A fitted model's guesses for possibly hypothetical materials (not first-principles results):

Task: estimate the ML-r2SCAN meta-GGA result for ordered Ta0.5Nb0.5Mn (P4/mmm).
Answer: elastic constant (C13) 130 GPa

Q: What does ML-r2SCAN meta-GGA give for Ni2O8Te3 (C2/c)?
A: The elastic constant (C13) is 35 GPa.

Task: estimate the ML-r2SCAN meta-GGA result for Ag2MgP (P4/mmm).
Answer: elastic constant (C13) 63 GPa

Q: What does ML-r2SCAN meta-GGA give for Nb3Si2Ti3 (R32)?
A: The elastic constant (C13) is 115 GPa.

Q: What does ML-r2SCAN meta-GGA give for YTc6Si2 (I4/mmm)?
A: The elastic constant (C13) is 156 GPa.

Q: What does ML-r2SCAN meta-GGA give for La6O2Se2S (C2/m)?
A: The elastic constant (C13) is 49 GPa.

Task: estimate the ML-r2SCAN+rVV10 and r2SCAN result for O2Tl2 (P-62m).
Answer: elastic constant (C13) 49 GPa

Q: What does ML-r2SCAN meta-GGA give for AlBa2Mn4O12Ta2 (Pbcm)?
A: The elastic constant (C13) is 87 GPa.